# Values estimated by a neural network for materials that may not exist (not first-principles results)

NiAl (110) contact to antimonene monolayer by ML-r2SCAN+rVV10 with HSE06 band edges (remark: this method failed a lab check) -> electron injection barrier 0.67 eV
TaN (100) contact to MoSe2 monolayer by ML-r2SCAN+rVV10 with HSE06 band edges (remark: this method failed a lab check) -> electron injection barrier 0.46 eV
monolayer PtS2 on Al(110) by ML-r2SCAN+rVV10 with HSE06 band edges (remark: this method failed a lab check) -> electron injection barrier 0.97 eV
Cr (100) contact to SnS2 monolayer by ML-r2SCAN+rVV10 with HSE06 band edges (remark: this method failed a lab check) -> electron injection barrier 0.75 eV
NiAl (110) contact to WSi2N4 monolayer by ML-r2SCAN+rVV10 with HSE06 band edges (remark: this method failed a lab check) -> electron injection barrier 1.64 eV
monolayer GaSe on Fe(110) by ML-r2SCAN+rVV10 with HSE06 band edges (remark: this method failed a lab check) -> electron injection barrier 0.85 eV
NbC (100) contact to Bi2Te3 monolayer by ML-r2SCAN+rVV10 with HSE06 band edges (remark: this method failed a lab check) -> electron injection barrier -0.86 eV
RuO2 (110) contact to SnSe2 monolayer by ML-r2SCAN+rVV10 with HSE06 band edges (remark: this method failed a lab check) -> electron injection barrier 0.43 eV